amorphous As37Sb21Se42 (at.%) by ML-r2SCAN+rVV10 (remark: a learned potential made the glass) → mass density 4.9 g/cm³
In0.8125Al0.1875As0.8125Sb0.1875/In0.375Al0.625As0.5Sb0.5 on GaSb(001) by ML-HSE06 + SOC (remark: this method failed a lab check) → band offset VBM(In0.8125Al0.1875As0.8125Sb0.1875) − VBM(In0.375Al0.625As0.5Sb0.5) 0.0 eV
monoclinic GaAsO4 (space group No. 12), Ga_As + As_Ga antisite pair, charge: 0 by ML-r2SCAN meta-GGA → energy required to interchange two atoms on nearby lattice sites 1.6 eV
tetragonal Cu2MnSnTe4 (space group No. 121), Mn monovacancy, at the chemical potential limit most favorable to the defect by ML-r2SCAN with HSE06 band edges (remark: further charges may be stable) → defect formation energy with EF halfway between the VBM and CBM 0.5 eV